Properties predicted by machine learning for real and hypothetical materials:

ML-r2SCAN run on Al2HfO4F2 in Pnma finished: directionally averaged lattice thermal conductivity κl at room temperature for a monoisotopic composition (Peierls–Boltzmann equation, r2SCAN) = 10 W/(m K)
ML-r2SCAN run on Cs3B6H12Se4Br in P63mc, at 300 K finished: lattice thermal conductivity without isotope scattering = 0.6 W/(m K)